Source of all values: a machine-learned model estimating the named method's output, not calculations or measurements. Some random noise has been added.

Method: surrogate HSE06; property: neutral-pair binding energy (positive when the pair is more stable than its separate neutral parts); structure: Si containing one N atom in place of a host Si atom and a substitutional Br atom as nearest neighbours; value: 2.9 eV.
Method: surrogate HSE06; property: neutral complex binding energy; structure: the 1NN complex of the Zr-on-W substitution with Br occupying one Se site in bulk 2H-WSe2; value: 1.81 eV.
Going by surrogate HSE06, the binding energy (energy released when two neutral defects form a neutral pair) for a single Ni interstitial immediately neighbouring a single S atom replacing C in 3C-SiC should be 0.84 eV.
Surrogate r2SCAN+rVV10 relaxed work of separation (impurity left on the energetically preferred surface) for the Cr(110)/baddeleyite-type HfO2(-111) boundary decorated with F at an areal density of 11.5 nm^-2 (remark: this method failed a lab check: a work of adhesion's change between two substrates): about 0.76 J/m².
The table lists the surrogate HSE06 neutral-pair binding energy (positive when the pair is more stable than its separate neutral parts) for one O atom in place of a host N atom immediately neighbouring a single Br atom replacing N in bulk hexagonal BN as about 2.68 eV.
Note that the surrogate HSE06 total binding energy (neutral cluster relative to all its separate neutral parts, positive if bound) for the C2MgV complex in germanium is 2.3 eV.
Here the solute segregation energy (energy with the dopant at its preferred interface site less that with it in the semiconductor) for Cr at an interstitial site located at the SiGe(001)/TiPdGe boundary (remark: an idealized interface) is given by surrogate r2SCAN as about -2.3 eV.
What does surrogate r2SCAN+rVV10 give for the work of separation (relaxed separated slabs minus the joined interface, per unit area, with the impurity on its preferred side) of the Ag(111)/molybdenum disilicide-type MoSi2(001) boundary decorated with 7.6 atoms/nm² of S (remark: this method has passed no lab check, and failed one on pairs that react)? 1.0 J/m².
According to surrogate HSE06, the neutral-pair binding energy for one Co atom in an interstitial position paired with an extra N atom between lattice sites at nearest-neighbour distance in germanium equals 1.67 eV.
Density functional theory with surrogate r2SCAN puts the interfacial segregation energy (energy at the preferred interface site, taking the semiconductor interior as zero) for the Ta_i defect placed at the Sb-on-Si(001) interface (remark: an idealized interface) at -0.7 eV.
Modelling rhombohedral LaAlO3 containing a vacancy left by a missing La atom and one Sc atom in place of a host La atom as nearest neighbours with surrogate HSE06, one finds that the neutral-state binding energy is 0.1 eV.
The entry for the W(110)/TaN(10-10) (tungsten carbide structure) interface after the addition of 2.4e14 atoms/cm² of H (remark: this method has passed no lab check, and failed one on pairs that react) records the surrogate r2SCAN+rVV10 separation energy per unit area (after relaxation, impurity kept on the side that minimizes the energy) as 3.1 J/m².
The surrogate r2SCAN value of the best-site segregation energy for In at a site normally held by Ge at the boundary between Ge(111) and a film of Ni3Si (remark: an idealized interface) is -0.64 eV.
Note that the surrogate r2SCAN relaxed separation work (lower of the values for leaving the impurity on the film or on the substrate) for the interface between In(101) and ZrSi2(001) (C49 structure) containing Cr at 5.5 atoms per nm² (remark: not checked against measurements) is 1.7 J/m².
In the surrogate HSE06 description of the vacancy-centred SiSb3V cluster in Ge (Fd-3m), the full dissociation energy (cost of separating the cluster into a vacancy and individual dopants, all neutral) is 4.4 eV.
Applied to the first-neighbour pair formed by Se substituting for N and one In atom in place of a host Ga atom in wurtzite GaN, surrogate HSE06 gives the pair dissociation energy (energy needed to split the neutral pair into isolated neutral defects) as about 0.7 eV.
